| Compound | Symmetry | Case | Functional | Remark | Ionization potential [eV] |
|---|---|---|---|---|---|
| Ni2Zr3O8 | P4332 | (110) surface | ML-DFT (r2SCAN) | - | 6.03 |
| HgTbRbTe₃ | Cmcm, no. 63 | (010)-oriented surface | ML-r²SCAN+rVV10 | 4f levels left out | 3.14 |